Estimates, from a fitted model

ML-estimated longitudinal sound speed [m/s]
Ba2Fe3H13O13, 4900
SrTe2MoO8, 4000
BeZnC2N4, 6569
K8Zn10.78Sb28Cu7.22, 3300
BaNi, 2900
CsNdSe2, 3400
Pd0.05Rh0.95, 5843
Fe3Se, 4500
Mg2Si0.49Sn0.45Zn0.05Bi0.01, 5902
ZnGeAsP, 5304
HfIrSn, 4300
Mg2Si0.39Mn0.24Pd0.36Bi0.01, 5603
SnH4Se2O10, 3900
IC1.9B0.1, 2800
Sr3As2S2O12, 4800
Mg2.99Y0.01Sb1.34Bi0.66, 3600
AlBS2, 6121
Ge0.696Si0.174Mn0.05Sb0.08Te (R3m), 3100
Zn3Al2Si3O12, 8000
ZrCoN, 7225
InSnTe3, 2700
Rb2YCoBr3Cl4, 2900
Cu2In0.01Ge0.99Se3, 3800
CeMo6Se8, 3900
CdAl2GeAs4 (I-42m), 4900
Mg2Si0.49Co0.425Fe0.075Pb0.01, 6308
Ca2.99Mg0.01Fe1.8Al0.2Si3O12, 8000
Ta3InPd12, 4900
CuZnAlSe3, 4600
La3Al4Fe5Te2O24, 6841
Ni4Sb4.74Si7.26, 5408